* tetragonal AlInAs₂(100) [zincblende (110)]/cubic lead sulfide (111): ML-r²SCAN+rVV10 with HSE06 band edges barrier height for holes going from the film to the substrate -0.47 eV